Estimates, from a fitted model

Columns: ML-estimated bandgap [eV]; ML-estimated enthalpy of formation [eV per atom]; ML-estimated Debye characteristic temperature [kelvin]
Cs3InS4O15 is 5.4 -1.9 250
Ga2S11SnSr6 is 2.9 -1.8 272
MnFe(SnS3)2 is 1.2 -0.64 267
Ge0.81Sn0.19Te [R3m] is 0.57 -0.24 195
AgHg2GaSe4 is 0.61 -0.36 165
Cs0.07Rb6.93NbAs4 [Pmn21] is 1.2 -0.58 140
Cu2O2P2Sr2Zn is 1.5 -1.5 322
HRhO2 is 2.1 -1.0 514
BaW2S2O11 is 3.8 -2.0 285
In0.3Ga1.7HgSe4 is 1.9 -0.61 200
Ag4CdSi2Se7 is 1.8 -0.40 176
LuW2Br9O3 is 2.2 -1.4 133
InAs0.36Sb0.64 is 0.11 -0.19 219
ErTlW2O9 is 3.3 -2.3 300
SnSiSe3 is 1.9 -0.50 178
Rb3Te3PO13 is 3.2 -1.7 324